# Approximate values from a learned model for known or invented materials

## AlN (0001)/NiSb$_2$ interface
ML-DFT-r2SCAN results
γ$_{int}$: 2.13 J/m^2

## Si (111)/Pt$_5$Ga$_3$ interface
ML-DFT-r2SCAN results
γ$_{int}$: -0.35 J/m^2